Formula & Space group & System & Theory & Ionization energy [eV] \\
\hline
C$_{5}$H$_{4}$(102) slab & I$\bar{4}$2m & - & ML-r2SCAN & 5.20 \\
C1 O4 Zr1(100) slab & Pbca & - & ML-r2SCAN & 7.80 \\
CdC$_{5}$ONH$_{5}$Cl$_{2}$(11$\bar{1}$) slab & C2/c & - & ML-r2SCAN+rVV10 & 6.82 \\
BiInSe3 & R3m & (11-20) surface & ML-r2SCAN & 5.53 \\
I8 K6 Sr1(331) slab & Fm$\bar{3}$m & - & ML-r2SCAN & 5.79 \\
Ba1 N3 W1(111) slab & C2/m & - & ML-r2SCAN & 3.95 \\
As2 Ca1 O6(013) slab & Pnma & - & ML-r2SCAN & 7.27 \\
defect chalcopyrite HgIn$_{2}$Se$_{4}$(100) slab & - & - & ML-r2SCAN+rVV10 & 6.04 \\